Learned estimates of DFT results for known or invented materials

With ML-r2SCAN+rVV10 shifted to the HSE06 gap, we obtain for Ta$_3$SICl$_6$ (P3m1, no. 156) an onset of direct absorption at 1 per μm of 1.59 eV.